Estimated by a model fitted to DFT

Pm-3n Mo3Ge(110) on R-3m PdCoO2(01-12); surrogate r2SCAN+rVV10; work per unit area to separate the interface into two free surfaces: 3.2 J/m²
Ti2AlC(0001)/Ti2O3(0001) stack; surrogate r2SCAN+rVV10; work per unit area to separate the interface into two free surfaces: 3.38 J/m²
Ni3Si(111)/Zr2InN(0001) stack; surrogate r2SCAN+rVV10; work per unit area to separate the interface into two free surfaces: 4.76 J/m²
ScAl3(111)/ThRh3(111) stack; surrogate r2SCAN+rVV10; work per unit area to separate the interface into two free surfaces: 4.02 J/m²
Sn(101)/Co2AlSi2(11-20) stack; surrogate r2SCAN+rVV10; work per unit area to separate the interface into two free surfaces: 1.88 J/m²
Pm-3m SrMg(110) on Pnma PdGe(101); surrogate r2SCAN+rVV10; work per unit area to separate the interface into two free surfaces: 2.05 J/m²
NiSb(0001)/SrGa2Te4(010) stack; surrogate r2SCAN+rVV10 (remark: this method failed a lab check: work of separation); work per unit area to separate the interface into two free surfaces: 0.99 J/m²
Bi2Ru2O7(111)/NiSi2(111) stack; surrogate r2SCAN+rVV10; work per unit area to separate the interface into two free surfaces: 3.17 J/m²
InAs(111)A/BaAl2O4(0001) stack; surrogate r2SCAN+rVV10; work per unit area to separate the interface into two free surfaces: 0.95 J/m²
Zr5Al3C(10-10)/VFeSb(110) stack; surrogate r2SCAN+rVV10 (remark: this method failed a lab check: work of separation); work per unit area to separate the interface into two free surfaces: 3.16 J/m²
SrHg(110)/Ni3Se2(10-11) stack; surrogate r2SCAN+rVV10; work per unit area to separate the interface into two free surfaces: 1.48 J/m²
TaS2(0001)/CuS(0001) stack; surrogate r2SCAN+rVV10; work per unit area to separate the interface into two free surfaces: 1.01 J/m²
As(0001)/BP(100) stack; surrogate r2SCAN+rVV10 (remark: this method failed a lab check: work of separation); work per unit area to separate the interface into two free surfaces: 1.7 J/m²
Pnnm CrB4(101) on Fm-3m Pt(100); surrogate r2SCAN+rVV10; work per unit area to separate the interface into two free surfaces: 4.43 J/m²
NbRuSb(110)/CuInTe2(110) stack; surrogate r2SCAN+rVV10; work per unit area to separate the interface into two free surfaces: 1.96 J/m²
NiSi2(111)/ZrRu(100) stack; surrogate r2SCAN+rVV10; work per unit area to separate the interface into two free surfaces: 4.57 J/m²
ScS(100)/TiGe2(010) stack; surrogate r2SCAN+rVV10; work per unit area to separate the interface into two free surfaces: 1.13 J/m²
Ni2Si(100)/CdF2(110) stack; surrogate r2SCAN+rVV10 (remark: this method failed a lab check: work of separation); work per unit area to separate the interface into two free surfaces: 1.25 J/m²
Ca(100)/ZrW2(100) stack; surrogate r2SCAN+rVV10; work per unit area to separate the interface into two free surfaces: 2.52 J/m²
TiSi-terminated Ti5Si3(0001)–Ce(001) interface; surrogate r2SCAN+rVV10 (remark: this method has passed no lab check, and failed one on pairs that react); reversible work per unit area to separate the interface into two free surfaces: 2.75 J/m²
rutile-structured GeO2(100)–W(110) interface; surrogate r2SCAN+rVV10 (remark: this method failed a lab check: a work of adhesion's change between two substrates); reversible work per unit area to separate the interface into two free surfaces: 2.82 J/m²
TaRu(110)/HfGeO4(112) stack; surrogate r2SCAN+rVV10 (remark: this method failed a lab check: work of separation); work per unit area to separate the interface into two free surfaces: 3.06 J/m²
Ag(001) on Sr-ended SrMoO3(001) (cubic perovskite structure); surrogate r2SCAN+rVV10 (remark: this method has passed no lab check, and failed one on pairs that react); reversible work per unit area to separate the interface into two free surfaces: 1.02 J/m²
In(101)/CoB(001) stack; surrogate r2SCAN+rVV10; work per unit area to separate the interface into two free surfaces: 2.62 J/m²